Machine-learning estimates, not calculations

Crystal, Theory, Remark, Work of separation [J/m^2]
Fm-3m Rh(111) on Fm-3m Cu(110), ML-predicted r2SCAN+rVV10, -, 3.7
Ta5B6(010)/Pd(110), ML-predicted r2SCAN+rVV10, -, 5.2
Sb(0001) on HfN(001) (rock salt structure), ML-predicted r2SCAN+rVV10, "this method has passed no lab check, and failed one on pairs that react", 1.2
Pt(111)/MoSe2(0001), ML-predicted r2SCAN+rVV10, this method failed a lab check: work of separation, 1.2
LiH(100)/CuScO2(11-20), ML-predicted r2SCAN+rVV10, -, 0.9
P42/mnm GeO2(110) on R-3m MgCN2(01-12), ML-predicted r2SCAN+rVV10, -, 0.7
Ca(111) deposited on B-ended TiB2(0001), ML-predicted r2SCAN+rVV10, "this method has passed no lab check, and failed one on pairs that react", 3.7
W2C(010)/MgPd(110), ML-predicted r2SCAN+rVV10, -, 3.2
Mn5Ge3(10-10)/Th(110), ML-predicted r2SCAN+rVV10, -, 2.6
Ir(100)/TbMg(110), ML-predicted r2SCAN+rVV10, -, 4.6
WP2(010)/W5Si3(100), ML-predicted r2SCAN+rVV10, -, 2.3
Nb2AlC(0001)/rhombohedral GeTe(11-20), ML-predicted r2SCAN+rVV10, this method failed a lab check: work of separation, 3
WB2(0001)/ZrAl3(001), ML-predicted r2SCAN+rVV10, -, 4.6
CuAl2(110)/TiRe(100), ML-predicted r2SCAN+rVV10, -, 5.1
Fm-3m Au(110) on I4/mmm Ba2HfS4(001), ML-predicted r2SCAN+rVV10, this method failed a lab check: work of separation, 1
V3B2(100)/cubic TaN(100), ML-predicted r2SCAN+rVV10, -, 4.9
Ca2Ge(001)/BaCl2(001), ML-predicted r2SCAN+rVV10, -, 1
GaAs(111)B/Li2S(111), ML-predicted r2SCAN+rVV10, -, 0.8
Zn(10-10)/CuInO2(01-12), ML-predicted r2SCAN+rVV10, this method failed a lab check: work of separation, 0.9
LaB6(111)/Ti2C(111), ML-predicted r2SCAN+rVV10, -, 3.8
Ta3Al2C(110)/NbGe2(10-10), ML-predicted r2SCAN+rVV10, -, 3.7
TaIr3(111)/V5Si3(101), ML-predicted r2SCAN+rVV10, -, 5.1
α-W(111)/TaN(10-10) (P-6m2), ML-predicted r2SCAN+rVV10, -, 3
Al(111) on PbWO4(101) (scheelite structure), ML-predicted r2SCAN+rVV10, this method failed a lab check: a work of adhesion's change between two substrates, 0.7
NdGa2(10-11)/VFeSb(110), ML-predicted r2SCAN+rVV10, this method failed a lab check: work of separation, 2.8
Pm-3m CuAu3(111) on P-3m1 Tm2O2S(0001), ML-predicted r2SCAN+rVV10, this method failed a lab check: work of separation, 1
Ti(10-10)/KCl(100), ML-predicted r2SCAN+rVV10, this method failed a lab check: work of separation, 0.8
Pm-3m HoTl(110) on P63/mmc La(0001), ML-predicted r2SCAN+rVV10, -, 2
Y3Ge4(001)/SrMg(100), ML-predicted r2SCAN+rVV10, -, 1.7
LiPb(10-11)/LaVO4(001), ML-predicted r2SCAN+rVV10, this method failed a lab check: work of separation, 1.1
ScSb(100)/Hf3Te2(001), ML-predicted r2SCAN+rVV10, -, 0.3
Im-3m Fe(110) on I41/amd ScPO4(110), ML-predicted r2SCAN+rVV10, this method failed a lab check: work of separation, 1